compound  symmetry  case  method  remark  result
In(101)/BaSO4(100) (baryte structure)  -  -  ML-r²SCAN+rVV10  this method failed a lab check  W_sep 0.32 J m⁻²
Zr2O(PO4)2  C2/m  at a temperature of 300 K  ML-DFT-r2SCAN  -  isotopically pure κph 4.8 W m⁻¹ K⁻¹
(103)-oriented BeHgSi2P4 surface  I-4  -  an ML model of the study of adsorption in HSE06 (starting from r²SCAN's structures)  -  energy of adsorption of CO from the Heyd–Scuseria–Ernzerhof (HSE06) functional -0.63 eV
non-crystalline Si30.4Al9.6O30N30  -  -  ML-r²SCAN+rVV10  a learned potential made the glass  mass density ρm 2.85 g/cm^3
AlGaN2(0001)/NbS interface  -  -  ML-DFT-r2SCAN  -  interface energy per unit area 0.76 J m⁻²
Sr3PbO5  R3m  -  ML-DD-RSH-CAM with spin-orbit coupling  -  predicted band gap Eg 3.57 eV
HfSnO4  P-1  Hf interstitial  ML-DFT-HSE06  further charges may be stable  E(1+/0) - E_VBM 3.98 eV
Nb3AuC  Cmcm  -  ML-DFT-r2SCAN  -  plasma energy 3.16 eV
Al3Sc(111) on MgGa2O4(001) (spinel structure)  -  -  ML-r²SCAN+rVV10 with HSE06 band edges  -  Schottky barrier to the conduction band 0.85 eV
U2Ir2Sn  I-4m2  -  ML-DFT-r2SCAN  -  E_form -0.64 eV atom⁻¹
NdTi12In19NiPd6  P4/mmm  neutral vacancy on the Nd sublattice, Nd-rich growth conditions  ML-DFT-r2SCAN  -  ΔEf 2.73 eV
HoSI  Pmmn  -  ML-r²SCAN+rVV10  without LO-TO splitting  highest-frequency Γ mode without LO–TO splitting 305 cm⁻¹